Estimates for ideal, clean interfaces

We ran estimated r2SCAN+rVV10 on R-3c Ti2O3(0001) deposited on Fm-3m Mg2Ge(111) (remark: this method failed a lab check: work of separation) and found that its work per unit area to separate the interface into two free surfaces is 1.5 J/m^2. We ran estimated r2SCAN+rVV10 on I41md NbAs(101) on R-3m Sr2NI(0001) (remark: this method failed a lab check: work of separation) and found that its work per unit area to separate the interface into two free surfaces is 0.4 J/m^2.